Surrogate-model predictions

surrogate r2SCAN+rVV10 predicts that NiAl(110) deposited on HfGeO$_4$(112) (remark: this method failed a lab check: a work of adhesion's change between two substrates) has a separation work of 1.7 J m⁻².
surrogate r2SCAN+rVV10 gives AlGaAs$_2$(001) (P$\bar{4}$m2) [zincblende (100)] with a Ca$_3$Ti$_2$O$_7$(100) (Cmc2$_1$) overlayer an ideal work of separation (W$_{sep}$) of 1.2 J m⁻².
surrogate r2SCAN+rVV10 gives ZnS(111)A (F$\bar{4}$3m) with a Sr(0001) (P6$_3$/mmc) overlayer (remark: this method failed a lab check: work of separation) an ideal work of separation (W$_{sep}$) of 1.3 J m⁻².
surrogate r2SCAN+rVV10 gives Pmmn Cu3Sn(001) on Pm-3m TbHg(110) an ideal work of separation (W$_{sep}$) of 2 J m⁻².
surrogate r2SCAN+rVV10 predicts that Ag$_3$Sn(100) (Pmmn) with an AlTi$_4$N$_3$(0001) (P6$_3$/mmc) overlayer has an ideal work of separation (W$_{sep}$) of 3.6 J m⁻².
surrogate r2SCAN+rVV10 gives Pd(110) (Fm$\bar{3}$m) with a Mo$_5$Si$_3$(110) (I4/mcm) overlayer an ideal work of separation (W$_{sep}$) of 4.9 J m⁻².
surrogate r2SCAN+rVV10 gives Hf$_2$Si(101) (I4/mcm) with a TbMg(110) (Pm$\bar{3}$m) overlayer an ideal work of separation (W$_{sep}$) of 2.2 J m⁻².
surrogate r2SCAN+rVV10 gives Pd$_4$Se(110) (P$\bar{4}$2$_1$c) with a TbAs(100) (Fm$\bar{3}$m) overlayer an ideal work of separation (W$_{sep}$) of 2.4 J m⁻².
surrogate r2SCAN+rVV10 predicts that Li(110) on Sn-ended Ti2SnC(0001) (211 MAX structure) (remark: this method has passed no lab check, and failed one on pairs that react) has a separation work of 2.3 J m⁻².
surrogate r2SCAN+rVV10 predicts that BaCl$_2$(001) (Pnma) with a TiAl(110) (P4/mmm) overlayer (remark: this method failed a lab check: work of separation) has an ideal work of separation (W$_{sep}$) of 0.6 J m⁻².
surrogate r2SCAN+rVV10 gives PbTiO$_3$(110) (Pm$\bar{3}$m) with a LaMg(110) (Pm$\bar{3}$m) overlayer (remark: this method failed a lab check: work of separation) an ideal work of separation (W$_{sep}$) of 3.2 J m⁻².
surrogate r2SCAN+rVV10 predicts that Cmcm InPO4(010) on Cmc21 Zn2PN3(100) has an ideal work of separation (W$_{sep}$) of 0.7 J m⁻².
surrogate r2SCAN+rVV10 predicts that SiO$_2$(101) (P4$_1$2$_1$2) with a CaMg$_2$Bi$_2$(0001) (P$\bar{3}$m1) overlayer has an ideal work of separation (W$_{sep}$) of 1.9 J m⁻².
surrogate r2SCAN+rVV10 predicts that Ga(010) deposited on MoB(110) (remark: this method has passed no lab check, and failed one on pairs that react) has a separation work of 2.5 J m⁻².
surrogate r2SCAN+rVV10 predicts that ZnSiO$_3$(100) (C2/c) with a ZrNi$_3$(0001) (P6$_3$/mmc) overlayer (remark: this method failed a lab check: work of separation) has an ideal work of separation (W$_{sep}$) of 2.4 J m⁻².
surrogate r2SCAN+rVV10 gives BaO$_2$(001) (I4/mmm) with a CuI(100) (F$\bar{4}$3m) overlayer an ideal work of separation (W$_{sep}$) of 0.4 J m⁻².